formula	space group	case	theory	remark	result
CsVBiPS7	#156	-	ML-r²SCAN+U	-	m_e* 3 m_0
C2H2N10Rb2 (001)	#14	from the bulk band edges	ML-r2SCAN meta-GGA	-	ionization potential (IP) 5.8 eV
Hf3GeC2	#194	neutral hafnium vacancy defect, hafnium-rich environment	ML-r2SCAN meta-GGA	-	E_form 5.0 eV
amorphous Sn-Hf-Mg-Lu-O (cation ratio Sn:Hf:Mg:Lu = 76:14:8:2)	-	-	ML-r²SCAN+rVV10	a learned potential made the glass	ρ 6.9 g/cm³
InAs/In0.5Ga0.5As0.4375Sb0.5625 on InP(001)	-	-	ML-HSE06 with spin–orbit coupling	this method failed a lab check	barrier height for holes going from InAs to In0.5Ga0.5As0.4375Sb0.5625 -0.5 eV
CaMnO3	P21/c	at 300 K	ML-r2SCAN meta-GGA	-	lattice thermal conductivity without isotope scattering 7 W/(m·K)
HfS2(0001) [P-3m1] on ZnTe(110) [F-43m]	-	-	ML-r²SCAN+rVV10 with HSE06 band edges	-	barrier height for holes going from HfS2 to ZnTe -1.3 eV
amorphous Ta-Ca-Zr-O (cation ratio Ta:Ca:Zr = 58:23:19)	-	-	ML-r2SCAN meta-GGA	a learned potential made the glass	dielectric constant κ (static) 18